Output of a DFT surrogate for known or invented materials (not calculations).

formula & symmetry & system & functional & result \\
\hline
ZrCaY & C2/m & - & ML-DFT-r2SCAN & longitudinal sound speed 4.1 km/s \\
Sr$_{3}$BaTe$_{2}$O$_{3}$ & R$\bar{3}$m & at T = 300 K & ML-r2SCAN+rVV10 & lattice thermal conductivity in 100 nm grains 2.0 W/(m K) \\